Approximate values: calculated results with some random noise added.

Note on a N dopant on an O site complexed with an O monovacancy (N_O–V_O) in theta-Al2O3: binding energy (positive if they attract) (Fermi level at mid-gap) with approximate DFT-HSE06 is about 1.31 eV.
Result for a B dopant on a Si site complexed with a Ge dopant on a Si site (B_Si–Ge_Si) in beta-Si3N4 (remark: some electrons of B_Si–Ge_Si(-3) may be the host's own), approximate DFT-r2SCAN level, binding energy (positive if they attract) (B_Si(-1) + Ge_Si(-2) → B_Si–Ge_Si(-3)): -1.0 eV.
The approximate DFT-r2SCAN number for the segregation energy per defect of a Σ17(530) grain boundary in Cu with S for its roomy atom is -0.80 eV.
The table lists the approximate DFT-r2SCAN transition level above valence band (0/-2) for a Hf dopant on a Si site complexed with a S dopant on an O site (Hf_Si–S_O) in alpha-quartz SiO2 (P3_221) (remark: some electrons of Hf_Si–S_O(-2) may be the host's own; the host may rearrange around Hf_Si–S_O(-2)) as 6.4 eV.
In this work, the electron barrier for the cubic LiGa(100)/cubic Ca3SnO(100) contact (remark: this method failed a lab check: a barrier's change between two metals on one substrate) at the approximate r2SCAN+rVV10 with HSE06 band edges level is about 0.52 eV.
In the approximate DFT-r2SCAN description of C on Si's site next to Si on C's site in 4H-SiC (P63mc), the transition level above valence band (+1/0) is 0.23 eV.
As for a Hf dopant on an Y site complexed with a Si dopant on an Y site (Hf_Y–Si_Y) in cubic Y2O3, the binding energy (positive if they attract) (between neutral defects) with approximate DFT-HSE06 comes out at about 1.83 eV.
The binding energy (positive if they attract) (between neutral defects) that approximate DFT-HSE06 assigns to a Li dopant on a Zn site complexed with a F interstitial (Li_Zn–F_i) in ZnGaInO4 (P2/m, an ordered alloy) (remark: Li_Zn–F_i(0) can rearrange into a lower defect; Li_Zn–F_i can rearrange into a lower defect; F_i can rearrange into a lower defect) is about 0.70 eV.
The segregation energy (from the interior of In0.5Ga0.5P) that approximate DFT-HSE06 assigns to an interfacial B impurity occupying the Al, Ga or In site in the In0.5Al0.5P-on-In0.5Ga0.5P(001) heterostructure (1.55×10¹⁴ per cm²) is about 0.07 eV.
System: a C dopant on an O site complexed with a C dopant on an O site (C_O–C_O) in bixbyite In2O3 (remark: a level of C_O–C_O may be missing); functional: approximate DFT-HSE06; binding energy (positive if they attract) (between neutral defects): 4.42 eV.
Approximate r2SCAN+rVV10 with HSE06 band edges | hexagonal MgMoN2(0001) on a rhombohedral Sr3V2O8(0001) substrate | conduction offset (film less substrate) | 0.9 eV
The approximate PBE0 result for the transition level above valence band (+1/0) of an Y dopant on a Zr site complexed with an Y dopant on a Zr site (Y_Zr–Y_Zr) in monoclinic ZrO2 (P2_1/c) (remark: the host may rearrange around Y_Zr–Y_Zr(+1)) is 0.45 eV.
